Read every value below as a machine-learned estimate of what the stated method would give, not as a calculation or measurement. Some random noise has been added.

Turning to the Cu(001)-on-TiSi-ended Ti5Si3(10-11) (Mn5Si3 structure) interface carrying Cl at a dose of 9.0e14 cm^-2 (remark: this method has passed no lab check, and failed one on pairs that react), the ML-predicted r2SCAN+rVV10 work of separation (relaxed, with the impurity staying on whichever surface gives the lower energy) amounts to 0.8 J/m².
The value we adopt for the ML-predicted HSE06 binding energy of the Sb-on-Zn substitution and one Ag atom in an interstitial position on neighbouring sites in zinc-blende ZnTe (remark: all defects neutral) is about 0.2 eV.
With ML-predicted r2SCAN, the interfacial work of separation for Ca(001) on B-ended ZrB2(0001) (aluminium diboride structure) with P at 7.7 atoms per nm² trapped beneath the film (remark: not checked against measurements) is 0.70 J/m².
Density functional theory with ML-predicted r2SCAN puts the work of separation after relaxation for an interface holding F at an areal density of 2.8 nm^-2 between Al3Sc(111) and Al-ended 211 MAX-type Ta2AlC(0001) (remark: not checked against measurements) at 1.4 J/m².
Question: For substitutional Be at the interface that Si(001) forms with PtGe (MnP type) (remark: an idealized interface), what is the segregation energy (best interface site versus semiconductor bulk, negative values favour pile-up) in ML-predicted r2SCAN? Answer: -1.6 eV.
Within the ML-predicted HSE06 approximation, the pairwise binding energy for bixbyite In2O3 with the S-on-O substitution sitting right next to an extra Zr atom between lattice sites (remark: all defects neutral) takes the value -0.53 eV.
As for Nb(110) bonded to TiO2-ended BaTiO3(001) (cubic perovskite structure) with B impurities at 5.3e14 cm⁻² in between (remark: this method failed a lab check: a work of adhesion's change between two substrates), the interfacial work of separation (both surfaces relaxed, impurity retained by the one that binds it more strongly) with ML-predicted r2SCAN+rVV10 comes out at 2.8 J/m².
Q: What is the ML-predicted HSE06 incremental binding energy (separate cluster and interstitial minus the combined complex, all neutral) for the H_i defect bound to a vacancy whose nearest neighbours include three Ge in Si (Fd-3m)? A: 2.45 eV.
For reference, the ML-predicted HSE06 pair stabilization energy (energy saved by combining two neutral defects into a neutral complex) for a pair of adjacent defects in SiGe comprising the Se_Ge substitutional defect and interstitial O is 1.4 eV.
